Estimates from a network trained on simulations for materials that may not exist.

## IrMn electrode on Al2O3
ML-r2SCAN results
remark: a learned potential made the glass
unrelaxed work of separation: 1.8 J/m²

## crystalline NbPt electrode on Al2O3
ML-r2SCAN results
remark: a learned potential made the glass
unrelaxed work of separation: 2.9 J/m²

## crystalline Ta3Zr electrode on Al2O3, with 2 O/nm² at the interface
ML-r2SCAN results
remark: a learned potential made the glass
unrelaxed work of separation: 2.8 J/m²

## Mn3Zr on amorphous Al2O3
ML-r2SCAN results
remark: a learned potential made the glass
unrelaxed work of separation: 2.9 J/m²

## MgW on amorphous ZrO2
ML-r2SCAN results
remark: a learned potential made the glass
unrelaxed work of separation: 2.1 J/m²

## Ir3Y electrode on HfO2
ML-r2SCAN results
remark: a learned potential made the glass
unrelaxed work of separation: 3.0 J/m²

## crystalline Ti3WN4 electrode on HfO2, with 2 O/nm² at the interface
ML-r2SCAN results
remark: a learned potential made the glass
unrelaxed work of separation: 3.5 J/m²

## Sn3Cd electrode on ZrO2
ML-r2SCAN results
remark: a learned potential made the glass
unrelaxed work of separation: 0.5 J/m²